Surrogate-model predictions

At the ML-predicted HSE06 level, the interstitial Y atom [+3] in SnO2 (P42/mnm) (rutile) shows a diffusion barrier of 0.89 eV.
At the estimated HSE06 level, a complex of Fe substituting for Al and Ge at an Al site in wurtzite AlN (P63mc) (remark: shallow levels aren't counted) shows a thermodynamic 0/-2 level above the valence band of 5.11 eV.